Task: estimate the ML-r2SCAN+rVV10 with HSE06 band edges result for a Rh (110) contact to ML WS2 (remark: this method failed a lab check).
Answer: electron barrier 0.93 eV

Q: What does ML-r2SCAN+rVV10 with HSE06 band edges give for a CoSi2 (111) contact to ML GaTe (remark: this method failed a lab check)?
A: The electron barrier is 1.27 eV.

Q: What does ML-r2SCAN+rVV10 with HSE06 band edges give for an Au (110) contact to ML PtS2 (remark: this method failed a lab check)?
A: The electron barrier is 0.84 eV.

Task: estimate the ML-r2SCAN+rVV10 with HSE06 band edges result for a Mo (110) contact to ML SnSe2 (remark: this method failed a lab check).
Answer: electron barrier 0.49 eV

Task: estimate the ML-r2SCAN+rVV10 with HSE06 band edges result for a WSi2 (110) contact to ML Bi2Te3 (remark: this method failed a lab check).
Answer: electron barrier -0.69 eV

Q: What does ML-r2SCAN+rVV10 with HSE06 band edges give for a NbS2 contact to ML BiOI (remark: this method failed a lab check)?
A: The electron barrier is 1.31 eV.

Q: What does ML-r2SCAN+rVV10 with HSE06 band edges give for a VTe2 contact to ML WSe2 (remark: this method failed a lab check)?
A: The electron barrier is 1.30 eV.

Task: estimate the ML-r2SCAN+rVV10 with HSE06 band edges result for an Y (10-10) contact to ML ZrS2 (remark: this method failed a lab check).
Answer: electron barrier 0.51 eV

Task: estimate the ML-r2SCAN+rVV10 with HSE06 band edges result for a Pt (110) contact to ML GaS (remark: this method failed a lab check).
Answer: electron barrier 1.03 eV

Task: estimate the ML-r2SCAN+rVV10 with HSE06 band edges result for an Al (111) contact to ML Bi2Se3 (remark: this method failed a lab check).
Answer: electron barrier -0.86 eV

Task: estimate the ML-r2SCAN+rVV10 with HSE06 band edges result for an Au (100) contact to ML SnS2 (remark: this method failed a lab check).
Answer: electron barrier 0.18 eV

Q: What does ML-r2SCAN+rVV10 with HSE06 band edges give for a VN (100) contact to ML h-BN (remark: this method failed a lab check)?
A: The electron barrier is 2.41 eV.

Q: What does ML-r2SCAN+rVV10 with HSE06 band edges give for a Ti2CCl2 contact to ML SnS2 (remark: this method failed a lab check)?
A: The electron barrier is 0.25 eV.

Task: estimate the ML-r2SCAN+rVV10 with HSE06 band edges result for a RhTe2 contact to ML MoSe2 (remark: this method failed a lab check).
Answer: electron barrier 0.99 eV

Task: estimate the ML-r2SCAN+rVV10 with HSE06 band edges result for monolayer PtS2 on PdTe2 (remark: this method failed a lab check).
Answer: electron barrier 0.74 eV

Task: estimate the ML-r2SCAN+rVV10 with HSE06 band edges result for monolayer ZrNCl on NiSi2(111) (remark: this method failed a lab check).
Answer: electron barrier 0.25 eV

Q: What does ML-r2SCAN+rVV10 with HSE06 band edges give for a Ti2CCl2 contact to ML PbI2 (remark: this method failed a lab check)?
A: The electron barrier is 0.56 eV.

Q: What does ML-r2SCAN+rVV10 with HSE06 band edges give for monolayer phosphorene on Ru(0001) (remark: this method failed a lab check)?
A: The electron barrier is 0.51 eV.

Q: What does ML-r2SCAN+rVV10 with HSE06 band edges give for a Hf (0001) contact to ML BiOCl (remark: this method failed a lab check)?
A: The electron barrier is 0.33 eV.

Task: estimate the ML-r2SCAN+rVV10 with HSE06 band edges result for monolayer phosphorene on Pd(100) (remark: this method failed a lab check).
Answer: electron barrier 0.48 eV

Q: What does ML-r2SCAN+rVV10 with HSE06 band edges give for a Ni (111) contact to ML GaTe (remark: this method failed a lab check)?
A: The electron barrier is 0.70 eV.

Q: What does ML-r2SCAN+rVV10 with HSE06 band edges give for a PdBi2 contact to ML ZrNCl (remark: this method failed a lab check)?
A: The electron barrier is 0.14 eV.

Task: estimate the ML-r2SCAN+rVV10 with HSE06 band edges result for a TaN (100) contact to ML Bi2Te3 (remark: this method failed a lab check).
Answer: electron barrier -0.89 eV

Q: What does ML-r2SCAN+rVV10 with HSE06 band edges give for monolayer ZrNCl on W(111) (remark: this method failed a lab check)?
A: The electron barrier is -0.07 eV.